# Estimates from a network trained on simulations for real and hypothetical materials (not calculations)

ML-r2SCAN+rVV10 predicts that BaCaZnP2 in Cmc2_1 has a hole effective mass along the c axis of 0.63 m₀.
ML-r2SCAN+rVV10 predicts that ZnCd3P8Se16 in P-1 has a hole effective mass along the c axis of 1.95 m₀.
ML-r2SCAN+rVV10 gives C5H4BrCl2CuN in C2/c a hole effective mass along the c axis of 5.9 m₀.
ML-r2SCAN+rVV10 predicts that Li4Br3Cl in Pmn21 has a hole effective mass along the c axis of 3.4 m₀.
ML-r2SCAN+U gives Cd3Mn2O7 in Cmcm a hole effective mass along the c axis of 2.67 m₀.
ML-r²SCAN gives Ti2NbVGeO11 in Pna2_1 a hole effective mass along the c axis of 4.1 m₀.
ML-r2SCAN+rVV10 gives Tl4Mo2OCl10 in I4/mmm a hole effective mass along the c axis of 2.87 m₀.
ML-r2SCAN+rVV10 gives K2NiSb2 in Cmcm a hole effective mass along the c axis of 1.25 m₀.